Properties predicted by machine learning for known or invented materials (not first-principles results).

Mg₂Si (110) (Fm-3m) on B₂O₃ (01-11) (P3₁21) by ML-r2SCAN+rVV10 with HSE06 band edges => valence band discontinuity ΔE_v (positive if higher in Mg₂Si) 5.50 eV
LaCuOSe (100) (P4/nmm) on Mg₂GeO₄ (110) (Fd-3m) by ML-r2SCAN+rVV10 with HSE06 band edges => valence band discontinuity ΔE_v (positive if higher in LaCuOSe) 3.27 eV
C2/m As2Te3(001) on Pm-3m BaSnO3(110) by ML-r2SCAN+rVV10 with HSE06 band edges => valence band discontinuity ΔE_v (positive if higher in As₂Te₃) 2.65 eV
OsSi (100) (P2₁3) on Si (111) (Fd-3m) by ML-r2SCAN+rVV10 with HSE06 band edges => valence band discontinuity ΔE_v (positive if higher in OsSi) 0.39 eV
SrCl₂ (110) (Fm-3m) on HfO₂ (011) (Pbca) by ML-r2SCAN+rVV10 with HSE06 band edges => valence band discontinuity ΔE_v (positive if higher in SrCl₂) -0.29 eV
PtGeSe (010) (Pca2₁) on ZrO₂ (11-1) (P2₁/c) by ML-r2SCAN+rVV10 with HSE06 band edges => valence band discontinuity ΔE_v (positive if higher in PtGeSe) 2.08 eV
CaMg₂Sb₂ (0001) (P-3m1) on ZnAl₂Se₄ (100) (I-4) by ML-r2SCAN+rVV10 with HSE06 band edges => valence band discontinuity ΔE_v (positive if higher in CaMg₂Sb₂) 2.97 eV
Nb₂O₅ (100) (C2/c) on Ba₂SnO₄ (001) (I4/mmm) by ML-r2SCAN+rVV10 with HSE06 band edges => valence band discontinuity ΔE_v (positive if higher in Nb₂O₅) -0.24 eV
B₆P (10-11) (R-3m) on Sb₂Te₂Se (0001) (R-3m) by ML-r2SCAN+rVV10 with HSE06 band edges => valence band discontinuity ΔE_v (positive if higher in B₆P) -1.58 eV
Ca₂Sn (100) (Pnma) on Ba₂TiSi₂O₈ (100) (P4bm) by ML-r2SCAN+rVV10 with HSE06 band edges => valence band discontinuity ΔE_v (positive if higher in Ca₂Sn) 5.19 eV
Li₃NbO₄ (110) (I-43m) on SiO₂ (01-11) (P3₂21) by ML-r2SCAN+rVV10 with HSE06 band edges => valence band discontinuity ΔE_v (positive if higher in Li₃NbO₄) 0.86 eV
NaF (100) (Fm-3m) on Al₆Ge₅ (10-11) (R-3c) by ML-r2SCAN+rVV10 with HSE06 band edges => valence band discontinuity ΔE_v (positive if higher in NaF) -6.26 eV
BaCO₃ (101) (Pnma) on Cu₃NbS₄ (110) (P-43m) by ML-r2SCAN+rVV10 with HSE06 band edges => valence band discontinuity ΔE_v (positive if higher in BaCO₃) -1.91 eV
BaAu₂O₄ (100) (I4₁/a) on 4H SiC (10-10), fit 3 by ML-r2SCAN+rVV10 with HSE06 band edges => valence band discontinuity ΔE_v (positive if higher in BaAu₂O₄) -0.55 eV
NaMgF₃ (010) (Pnma) on MoSe₂ (0001) (P6₃/mmc) by ML-r2SCAN+rVV10 with HSE06 band edges => valence band discontinuity ΔE_v (positive if higher in NaMgF₃) -4.26 eV
MgH₂ (100) (P4₂/mnm) on ZrO₂ (11-1) (P2₁/c) by ML-r2SCAN+rVV10 with HSE06 band edges => valence band discontinuity ΔE_v (positive if higher in MgH₂) 0.80 eV
MgF₂ (100) (P4₂/mnm) on BiTaO₄ (010) (Pnna) by ML-r2SCAN+rVV10 with HSE06 band edges => valence band discontinuity ΔE_v (positive if higher in MgF₂) -5.11 eV
LaSeF (0001) (P6₃/mmc) on CaSnF₆ (11-20) (R-3) by ML-r2SCAN+rVV10 with HSE06 band edges => valence band discontinuity ΔE_v (positive if higher in LaSeF) 5.77 eV
ZnTe (110) (F-43m) on Rb₂S (111) (Fm-3m) by ML-r2SCAN+rVV10 with HSE06 band edges => valence band discontinuity ΔE_v (positive if higher in ZnTe) -1.22 eV
Fm-3m NaBr(100) on Fm-3m BaO(100) by ML-r2SCAN+rVV10 with HSE06 band edges => valence band discontinuity ΔE_v (positive if higher in NaBr) -1.51 eV
R-3m Sr2NI(10-14) on F-43m ZnTe(110) by ML-r2SCAN+rVV10 with HSE06 band edges => valence band discontinuity ΔE_v (positive if higher in Sr₂NI) -0.12 eV
MgO (100) (Fm-3m) on TeO₂ (10-10) (P3₂21) by ML-r2SCAN+rVV10 with HSE06 band edges => valence band discontinuity ΔE_v (positive if higher in MgO) 0.44 eV
R-3m KLaO2(0001) on P63/mmc MoSe2(0001) by ML-r2SCAN+rVV10 with HSE06 band edges => valence band discontinuity ΔE_v (positive if higher in KLaO₂) 0.38 eV
Pm-3m CsBr(110) on Pnma Cd2GeAs4(100) by ML-r2SCAN+rVV10 with HSE06 band edges => valence band discontinuity ΔE_v (positive if higher in CsBr) -2.36 eV